# Values estimated by a neural network for possibly hypothetical materials

| Crystal | Theory | Remark | Work of interfacial separation [J m-2] |
|---|---|---|---|
| P63/mmc Co(0001) on Fm-3m BaO(100) | ML-r²SCAN+rVV10 | this method failed a lab check | 1.0 |
| cubic La (111)/Ni (111) | ML-r²SCAN+rVV10 | this method failed a lab check | 3.3 |
| LaNi2 (110)/Ca3SiO (001) | ML-r²SCAN+rVV10 | this method failed a lab check | 1.7 |
| TaAs2 (20-1)/InSe (0001) (P63/mmc) | ML-r²SCAN+rVV10 | this method failed a lab check | 0.3 |
| SrTa2O6 (001)/Nb3Al2C (100) | ML-r²SCAN+rVV10 | this method failed a lab check | 2.0 |
| Sb2Te (0001)/InP (110) | ML-r²SCAN+rVV10 | this method failed a lab check | 0.4 |
| W2B (101)/Si3Ge (112) [diamond structure (110)], lattice match 2 | ML-r²SCAN+rVV10 | this method failed a lab check | 3.8 |
| LiPd (10-11)/Te2O5 (001) | ML-r²SCAN+rVV10 | this method failed a lab check | 2.2 |
| Ru (0001)/BiNbO4 (010) | ML-r²SCAN+rVV10 | this method failed a lab check | 1.0 |
| Ta2Se3 (10-1)/Na2O (111) | ML-r²SCAN+rVV10 | this method failed a lab check | 0.4 |
| BaCu2O2 (001)/Ti2InN (10-10) | ML-r²SCAN+rVV10 | this method failed a lab check | 1.5 |
| Cu3Al (100)/PtS (112) | ML-r²SCAN+rVV10 | this method failed a lab check | 2.1 |
| cubic ZnS (110)/Lu2Si2O7 (010) | ML-r²SCAN+rVV10 | this method failed a lab check | 0.9 |
| Ca2Sn (101)/Y2BiO2 (001) | ML-r²SCAN+rVV10 | this method failed a lab check | 2.0 |
| I41/amd YPO4(110) on Fd-3m Si(110), fit 2 | ML-r²SCAN+rVV10 | this method failed a lab check | 0.8 |
| Ir (111)/Lu (0001) | ML-r²SCAN+rVV10 | this method failed a lab check | 5.4 |
| Ti (10-11)/MgMoO4 (010) | ML-r²SCAN+rVV10 | this method failed a lab check | 3.4 |
| Ca3SiO (001)/RuTe2 (110) | ML-r²SCAN+rVV10 | this method failed a lab check | 1.6 |
| CeO2 (111)/ZnO (0001)A | ML-r²SCAN+rVV10 | this method failed a lab check | 1.6 |
| BaS (100)/Hf2Ge (112) | ML-r²SCAN+rVV10 | this method failed a lab check | 1.3 |
| Pm-3m PdCu3(110) on Pn-3m SiC2N4(110) | ML-r²SCAN+rVV10 | this method failed a lab check | 0.8 |
| Ge2ON2 (100)/Ti3O (0001) | ML-r²SCAN+rVV10 | this method failed a lab check | 5.4 |
| Rh (111)/Ti2AlC (0001) | ML-r²SCAN+rVV10 | this method failed a lab check | 6.2 |
| P63mc PbI2(0001) [4H polytype] on I41/amd HfSiO4(101), fit 3 | ML-r²SCAN+rVV10 | this method failed a lab check | 0.4 |